{"formula": "amorphous W-La-Zr-O (cation ratio W:La:Zr = 45:39:16)", "xc": "ML-r2SCAN+rVV10", "remark": "a learned potential made the glass", "formation energy [eV/atom]": -3.02}
{"formula": "amorphous Zr75N25 oxide", "xc": "ML-r2SCAN+rVV10", "remark": "a learned potential made the glass", "formation energy [eV/atom]": -3.23}
{"formula": "amorphous Ti/Mg/Ta-doped HfO2 (10 cation % Ti, 7 cation % Mg and 5 cation % Ta)", "xc": "ML-r2SCAN+rVV10", "remark": "a learned potential made the glass", "formation energy [eV/atom]": -3.62}
{"formula": "amorphous AlGe9", "xc": "ML-r2SCAN+rVV10", "remark": "a learned potential made the glass", "formation energy [eV/atom]": 0.13}
{"formula": "amorphous Pb52Mo48 oxide", "xc": "ML-r2SCAN+rVV10", "remark": "a learned potential made the glass", "formation energy [eV/atom]": -1.97}
{"formula": "amorphous Ge60In13Sn6Te21", "xc": "ML-r2SCAN+rVV10", "remark": "a learned potential made the glass", "formation energy [eV/atom]": 0.06}
{"formula": "amorphous Sr67H33 at 2.191 g/cm³", "xc": "ML-r2SCAN+rVV10", "remark": "a learned potential made the glass", "formation energy [eV/atom]": -0.29}
{"formula": "amorphous In/Ti-doped Ta2O5 (12 cation % In and 2 cation % Ti)", "xc": "ML-r2SCAN+rVV10", "remark": "a learned potential made the glass", "formation energy [eV/atom]": -2.93}
{"formula": "amorphous Mg/Al-doped SiO2 (11 cation % Mg and 3 cation % Al)", "xc": "ML-r2SCAN+rVV10", "remark": "a learned potential made the glass", "formation energy [eV/atom]": -2.97}
{"formula": "amorphous In-Zn-Hf-O (cation ratio In:Zn:Hf = 63:22:15)", "xc": "ML-r2SCAN+rVV10", "remark": "a learned potential made the glass", "formation energy [eV/atom]": -2.08}
{"formula": "amorphous Al23.3Si20.7O15.1N40.9", "xc": "ML-r2SCAN+rVV10", "remark": "a learned potential made the glass", "formation energy [eV/atom]": -1.69}
{"formula": "amorphous silver-arsenic-selenium (4 at.% Ag, 10 at.% As and 86 at.% Se)", "xc": "ML-r2SCAN+rVV10", "remark": "a learned potential made the glass", "formation energy [eV/atom]": 0.08}
{"formula": "amorphous arsenic-selenium (41 at.% As and 59 at.% Se)", "xc": "ML-r2SCAN+rVV10", "remark": "a learned potential made the glass", "formation energy [eV/atom]": -0.03}
{"formula": "amorphous N:H (51 at.% H, density 1.337 g/cm³)", "xc": "ML-r2SCAN+rVV10", "remark": "a learned potential made the glass", "formation energy [eV/atom]": -0.27}
{"formula": "amorphous Al48Si32Zr20 oxynitride with 50% N", "xc": "ML-r2SCAN+rVV10", "remark": "a learned potential made the glass", "formation energy [eV/atom]": -2.22}
{"formula": "amorphous As77S23 oxide", "xc": "ML-r2SCAN+rVV10", "remark": "a learned potential made the glass", "formation energy [eV/atom]": -1.48}
{"formula": "amorphous nickel-tantalum-boron (72 at.% Ni, 11 at.% Ta and 17 at.% B)", "xc": "ML-r2SCAN meta-GGA", "remark": "a learned potential made the glass", "formation energy [eV/atom]": -0.15}
{"formula": "amorphous Ca74B26 oxide", "xc": "ML-r2SCAN+rVV10", "remark": "a learned potential made the glass", "formation energy [eV/atom]": -3.07}
{"formula": "amorphous niobium-tellurium-sulfur (35 at.% Nb, 44 at.% Te and 21 at.% S)", "xc": "ML-r2SCAN+rVV10", "remark": "a learned potential made the glass", "formation energy [eV/atom]": -0.48}
{"formula": "amorphous Ge36S34Te30", "xc": "ML-r2SCAN+rVV10", "remark": "a learned potential made the glass", "formation energy [eV/atom]": -0.11}
{"formula": "amorphous germanium-antimony-selenium (22 at.% Ge, 11 at.% Sb and 67 at.% Se)", "xc": "ML-r2SCAN+rVV10", "remark": "a learned potential made the glass", "formation energy [eV/atom]": -0.18}
{"formula": "amorphous Al25Te55Se20", "xc": "ML-r2SCAN+rVV10", "remark": "a learned potential made the glass", "formation energy [eV/atom]": -0.32}
{"formula": "amorphous Mo51La29Ta20 oxide", "xc": "ML-r2SCAN+rVV10", "remark": "a learned potential made the glass", "formation energy [eV/atom]": -2.89}
{"formula": "amorphous Ni47Si40K13 oxide", "xc": "ML-r2SCAN+rVV10", "remark": "a learned potential made the glass", "formation energy [eV/atom]": -2.42}